Q: What does ML-DFT-r2SCAN give for LaFe3P4 (Pm)?
A: The volume is 15.5 Å³/atom.

Q: What does ML-DFT-r2SCAN give for Ga5Au3O12 (Ia-3d)?
A: The electron Frohlich coupling is 2.88.

Task: estimate the ML-DFT-r2SCAN result for MgHgTe2 (R3m).
Answer: gap slope with pressure 67 meV/GPa

Task: estimate the ML-PBEsol+U result for Sn2Ti2Ga2O9 (P2_1).
Answer: largest shear thickness coupling k2 6.2 %